Estimated by a model fitted to DFT

{"formula": "4H-silicon carbide", "case": "defect pair of a Cl substitutional on C and a Sr substitutional on Si", "xc": "ML-hybrid DFT (HSE06)", "binding energy E_b for Cl_C^2+ + Sr_Si^2- -> (Cl_C–Sr_Si)^0 (> 0 is attractive) [eV]": 3.05}
{"formula": "m-hafnium oxide", "case": "defect pair of a Si substitutional on O and an interstitial F atom", "xc": "ML-hybrid DFT (HSE06)", "remark": "shallow levels aren't counted", "(5+/3+) defect level below the bottom of the conduction band [eV]": 3.71}